Estimates, from a fitted model

# ML-estimated total thermal conductivity [W/(m K)]
Ni0.15Cu0.85O, 4.43
FeMnO2, 5.2
tetragonal Cr3P0.9Si0.1 (I-4, no. 82), 5.6
monoclinic O7Sc2Zr2 (C2/m, no. 12), 2.72
Ba3O7Ru2, 2.32
Br15WYb3, 0.69
RbH2C2NO4F6, 0.94
Zn(ErS2)2, 2.91
CoO5Zr2, 3.54
rhombohedral Sc0.94Yb0.06BO3 (R-3c, no. 167), 16.7
orthorhombic BaO4Rh2 (Pnma, no. 62), 4.17
Ag2GeTl, 21.3
Bi2Br6Cl7Mg2Rb3, 0.410
As2DyFe2, 5.7
La0.9Pr0.1Zn0.6Sb2, 7.9
O8Sb2TiY2, 1.48